Estimates for ideal, clean interfaces

According to surrogate r2SCAN+rVV10, the rhenium(0001)/cubic perovskite-type potassium magnesium fluoride (110) interface (remark: this method failed a lab check: a work of adhesion's change between two substrates) has a work of separation of 0.58 J/m².

At the surrogate r2SCAN+rVV10 level, NbRu(111) grown on titanium carbide (100) shows a work of separation of 3.5 J/m².

At the surrogate r2SCAN+rVV10 level, iron platinum (001) grown on beryllium oxide (0001)B (remark: this method failed a lab check: work of separation) shows a work of separation of 1.62 J/m².

At the surrogate r2SCAN+rVV10 level, barium hexafluorostannate (10-10) grown on tetragonal hafnium oxide (001) shows a work of separation of 1.18 J/m².

According to surrogate r2SCAN+rVV10, Cu(001) on TiO2(001) (anatase structure) (remark: this method failed a lab check: a work of adhesion's change between two substrates) has a work of separation of 1.12 J/m².

According to surrogate r2SCAN+rVV10, P312 SrGeTeO6(11-22) on R-3m GeSb2Te4(0001) has a work of separation of 0.32 J/m².

According to surrogate r2SCAN+rVV10, Pm-3m MgAu(110) on R-3m SrZrN2(10-14) (remark: this method failed a lab check: work of separation) has a work of separation of 1.14 J/m².

According to surrogate r2SCAN+rVV10, fcc cobalt(111) grown on molybdenum(110) has a work of separation of 5.16 J/m².

According to surrogate r2SCAN+rVV10, titanium dioxide (110) [P42/mnm] grown on terbium oxytelluride (101) has a work of separation of 1.26 J/m².

According to surrogate r2SCAN+rVV10, PdCoO2(0001) grown on germanium(110) (remark: this method failed a lab check: work of separation) has a work of separation of 3.99 J/m².

According to surrogate r2SCAN+rVV10, triiron aluminide (100) grown on niobium carbide (100) has a work of separation of 3.56 J/m².

At the surrogate r2SCAN+rVV10 level, Fm-3m Pb(100) on Pm-3m TmMg(100) shows a work of separation of 2.03 J/m².

According to surrogate r2SCAN+rVV10, potassium zinc fluoride (100) grown on palladium sulfide (001) has a work of separation of 0.7 J/m².

At the surrogate r2SCAN+rVV10 level, silver sulfate (011) grown on lead sulfide (110) shows a work of separation of 1.11 J/m².

At the surrogate r2SCAN+rVV10 level, Mo(110) on Li2SiO3(100) (lithium metasilicate structure) (remark: this method failed a lab check: a work of adhesion's change between two substrates) shows a work of separation of 0.7 J/m².

At the surrogate r2SCAN+rVV10 level, Cmcm CaAg(010) on I41/amd Sn(100) shows a work of separation of 1.39 J/m².